Estimated by a model fitted to DFT

crystal, symmetry, system, method, remark, result
hafnium dioxide (HfO2), #29, cobalt-beryllium pair (Co_i–Be_i), ML-predicted HSE06, shallow levels aren't counted, transition level ε(3+/4+) measured from the VBM 2.35 eV
wurtzite gallium(III) nitride, #186, zirconium-lanthanum pair (Zr_Ga–La_Ga), ML-predicted HSE06, -, binding energy Eb for Fermi level at the valence band maximum (positive means attraction) -0.07 eV
wurtzite aluminium nitride, -, chlorine-beryllium pair (Cl_N–Be_Al), estimated HSE06, -, binding energy Eb for (Be_Al-Cl_N)⁻ formed from Be_Al⁻ + Cl_N⁰ (positive means attraction) 1.17 eV
hexagonal boron nitride, -, nickel-manganese pair (Ni_B–Mn_B), surrogate HSE06, -, binding energy Eb for (Mn_B-Ni_B)⁺ formed from Mn_B⁺ + Ni_B⁰ (positive means attraction) 1.38 eV
cuprite dicopper oxide, #224, "migration of the cobalt interstitial, charge state +1", ML-estimated r2SCAN, -, migration barrier 0.7 eV
wurtzite zinc(II) oxide, -, potassium-beryllium pair (K_i–Be_Zn), ML-estimated HSE06, -, binding energy Eb for (Be_Zn-K_i)⁺ formed from Be_Zn⁰ + K_i⁺ (positive means attraction) 0.26 eV
hafnium orthosilicate (HfSiO4), #141, molybdenum-beryllium pair (Mo_Hf–Be_Hf), ML-predicted HSE06, -, binding energy Eb for neutral defects (positive means attraction) 4.83 eV
cubic scandium(III) oxide, #206, sodium-chromium pair (Na_i–Cr_i), ML-estimated HSE06, -, binding energy Eb for (Cr_i-Na_i)⁻ formed from Cr_i⁻ + Na_i⁰ (positive means attraction) 0.75 eV
monoclinic ZrO2, P21/c, Ba on Zr's site next to F on O's site, ML-estimated HSE06, -, binding energy Eb for Fermi level at the conduction band minimum (positive means attraction) 0.77 eV
β-Ga2O3, C2/m, B on Ga's site next to interstitial Be, ML-estimated HSE06, -, binding energy Eb for (B_Ga-Be_i)²⁺ formed from B_Ga⁰ + Be_i²⁺ (positive means attraction) 0.82 eV
GeO2, P3121, "B migration by the interstitial mechanism, α-quartz, charge +3", estimated r2SCAN, -, migration barrier 0.85 eV
sapphire (aluminium oxide), -, oxygen-strontium pair (O_i–Sr_Al), ML-estimated HSE06, -, binding energy Eb for (Sr_Al-O_i)³⁻ formed from Sr_Al⁻ + O_i²⁻ (positive means attraction) -0.03 eV
zinc-blende cadmium(II) telluride, #216, "diffusion of tellurium-site nitrogen via tellurium vacancies, charge state -1", ML-r2SCAN, -, migration barrier 1.85 eV
3C-carborundum, #216, "diffusion of carbon-site hydrogen via carbon vacancies, charge state -1", ML-estimated r2SCAN, -, migration barrier 3.33 eV
anatase titania, -, vanadium in an interstitial position neighboring a nitrogen dopant on an oxygen site, ML-predicted HSE06, -, binding energy Eb for (N_O-vanadium_i)²⁺ formed from N_O⁻ + vanadium_i³⁺ (positive means attraction) 0.72 eV
rhombohedral lithium metatantalate, #161, "migration of the silicon interstitial, charge state 0", estimated r2SCAN, -, migration barrier 0.99 eV